C (110) (Fd3̄m)/ZrSiO₄ (110) (I4₁/amd) stack; ML-r2SCAN+rVV10 (remark: this method failed a lab check); work of separation: 1.19 J/m²
BaSi₆/Si (100) stack, with Be segregation; ML-r2SCAN with HSE06 band edges (remark: this method failed a lab check); electron barrier: 0.62 eV
FeV₂O₆ (C2/m), temp. 300 K; ML-r2SCAN+U; isotopically pure lattice thermal conductivity: 4.3 W/(m K)
Li₂SeSiS₄ (I4̄2m), (101) slab; ML-r²SCAN; ionization energy: 5.51 eV
La8Al4ZnIrRh10 (R-3m); ML-r²SCAN; estimated band gap: 0.00 eV
WSeS (P-6m2), W vacancy; ML-HSE (remark: further charges may be stable); transition level above valence band (0/-1): 0.83 eV
CaSnTeO₆ (P3̄1c); ML-r²SCAN; mean electron effective mass: 0.44 m_e
K₂Ru₃O₈ (P4bm); ML-r2SCAN+U, with HSE06's ε∞; static dielectric constant: 15.1
CsSnBi (C222₁), antisite Bi on the Cs sublattice, defect formation energy minimized over growth conditions; ML-r2SCAN+rVV10 with HSE06 band edges (remark: further charges may be stable); formation energy with Fermi level in mid gap: 0.90 eV
amorphous 87ZnO–8.5In₂O₃–4.5Ga₂O₃ (mol%); ML-r2SCAN+rVV10 (remark: a learned potential made the glass); Young's modulus: 94 GPa
YH₂Br (Amm2), temp. 300 K; ML-r2SCAN+rVV10; isotopically pure lattice thermal conductivity: 8.8 W/(m K)
Rb₂PbNpS₄ (P6₃cm); ML-r2SCAN+rVV10; mean electron effective mass: 10.1 m_e
Ca₃MgS₂O₂ (P2₁); ML-r²SCAN; hole mass: 1.45 m_e
PdSi₈C₉ (P6₃cm); ML-r²SCAN; electronic permittivity by r2SCAN: 8.0
BiWRuO6 (P312); ML-r2SCAN+U (remark: without LO-TO splitting); highest zone-center phonon frequency: 758 cm-1
Rh (001) on Ga₂O₃ (112̄0) (corundum structure); ML-r2SCAN+rVV10 with HSE06 band edges; electron barrier: 1.15 eV
zinc tin diphosphide (I4̄2d), C on the P site, defect formation energy minimized over growth conditions; ML-r2SCAN with HSE06 band edges (remark: further charges may be stable); formation energy with Fermi level in mid gap: 2.25 eV
Ir (001) on BaO-terminated BaSnO₃ (001) (cubic perovskite structure); ML-r2SCAN+rVV10 with HSE06 band edges; electron barrier: -0.04 eV
amorphous 23.5In₂O₃–39.5GeO₂–37SnO₂ (mol%); ML-r²SCAN (remark: a learned potential made the glass); static dielectric constant: 13.2
Fe₃AuN (Pm3̄m), Fe_Au + Au_Fe antisite pair, charge: 0; ML-r²SCAN; energy to exchange two nearby atoms: 2.10 eV
YMg₂ZnP₃ (P6₃/mmc); ML-r²SCAN; bulk modulus: 74 GPa
Sr₇Cr(S₂)₈ (Cm); ML-PBE0; estimated band gap: 1.96 eV
Al₂O₃ (0001) (R3̄c)/GeSb₂Se₄ (0001) (R3̄m) stack; ML-r2SCAN+rVV10 (remark: this method failed a lab check); work of separation: 0.42 J/m²
Ba₂NiPt₃Sn₄ (P4̄m2), (110) slab; ML-r²SCAN; surface energy: 0.83 J/m2